Estimates, from a fitted model

For each compound: ML-estimated hardness H [GPa]; ML-estimated Debye temperature [K]; ML-estimated volume per atom V₀ [Å³]; ML-estimated compression modulus [GPa]
CdCo3Ti4O12: 8.4 550 10.56 190
TaCl: 2.86 171 21.2 43
ScRh3B0.7C0.3: 8.9 397 13.40 210
Fe3PC (Cmcm, no. 63): 9.9 499 10.16 190
Cr0.4Ni5.6P: 4.89 419 11.05 210
Mn3Ni: 4.22 426 12.72 100
Ti0.09Zr0.91B2: 22.4 941 10.10 240
AgBiO2: 2.32 192 17.52 63
HfNbAl: 8.3 303 18.59 140
Mn2.15Ir2.5Pd2.5B2: 6.3 280 12.67 210
Sr10Y3Nb3Cl6O19: 4.27 361 17.15 75
Pd0.96Pt0.02Bi1.02Ag0.03Se0.564Te0.376S0.02: 2.75 176 23.2 80
Ba0.6Ca0.4: 0.53 135 54.8 12
Zr0.37Hf0.63N0.935 (Fm-3m): 20.9 463 11.82 250
Hf2GeC: 4.89 376 15.50 190
Nb0.01Pt0.99: 0.65 235 15.08 290
AsPt3Sm: 4.42 211 18.11 150
KB2PO6: 6.2 552 11.21 54
DyPt3Yb2: 3.75 190 20.3 120
VZn3Pt4: 4.04 286 14.31 200
Pd2.68RhAu0.32: 1.12 296 14.65 200
Tb2MgSi2: 6.3 390 21.7 80
Cu2Ge: 4.33 317 13.33 120
Ta0.79W0.21Fe: 14.5 363 14.05 260